Approximate values: calculated results with some random noise added.

If you need the ΔE_v (SiC relative to PbTi3O7) for a SiC (110) [F-43m]/PbTi3O7 (100) [P2_1/m] heterostructure, approximate r²SCAN+rVV10 with HSE06 band edges gives 0.4 eV.
The approximate r²SCAN+rVV10 value of the work of separation for the TiAl (001) [P4/mmm]/La2SiO5 (010) [P2_1/c] interface (remark: this method failed a lab check: work of separation) is about 1.7 J/m2.
The approximate DFT-r2SCAN prediction for the highest transition-state energy among solute hops of diffusion of silicon-site germanium via silicon vacancies in orthorhombic nickel monosilicide is about 0.83 eV.
Checked the approximate PBE0 complex binding energy (Y_Al⁺¹ + N_i⁺² → (Y_Al–N_i)⁺³, isolated defects minus complex) for the (N_i + Y_Al) complex in wurtzite aluminium nitride and got about 0.34 eV.
Approximate DFT-r2SCAN | the In0.5Al0.5As/In0.5Ga0.5As(001) heterostructure with an interfacial As atom replaced by S (0.72×10¹⁴ per cm²) | impurity segregation energy (interface minus bulk In0.5Ga0.5As) | 0.00 eV
The energy required to form a vacancy for diffusion of iridium-site cobalt via iridium vacancies in fcc iridium, according to approximate DFT-r2SCAN, is about 2.4 eV.
Turning to diffusion of zinc-site calcium via zinc vacancies in zinc-blende ZnTe (doubly negative), the approximate DFT-HSE06 migration barrier in all three dimensions amounts to 1.19 eV.
At the approximate DFT-HSE06 level, the ε(+1/0) − E_v for the complex formed by vanadium at the silicon position and phosphorus at the silicon position in 4H-carborundum is 1.47 eV.
Density functional theory with approximate HSE06 + SOC puts the ΔE_c (Si0.09375Ge0.90625 relative to Al0.5625Ga0.4375P0.6875Sb0.3125) for the junction between Al0.5625Ga0.4375P0.6875Sb0.3125 and Si0.09375Ge0.90625 on a (110) Ge substrate (remark: this method failed a lab check: barrier for electrons) at -0.12 eV.
For the 2D heterostructure BiOBr/In2Se3-tet, the ΔE_c (BiOBr relative to In2Se3-tet) at the approximate r²SCAN+rVV10 with HSE06 band edges level of theory is -0.74 eV.
This section concerns the (C_O + C_O) complex in hafnium zirconate (HfZrO4) (Pc, an ordered alloy) (remark: a level of C_O–C_O may be missing), whose complex binding energy (C_O⁻² + C_O⁺² → (C_O–C_O)⁰, isolated defects minus complex) in approximate PBE0 is 5.03 eV.
For C on B's site in h-BN (P63/mmc), the approximate DFT-HSE06 E_c − ε(0/−1) is about 0.19 eV.
Modelling the (Ta_Hf + C_O) complex in hafnium zirconate (HfZrO4) (Pc, an ordered alloy) with approximate DFT-r2SCAN, one finds that the lowest obtained energy ΔE_min at 4.43 Å defect spacing and charge -1, measured from the closest-pair configuration is 0.9 eV.
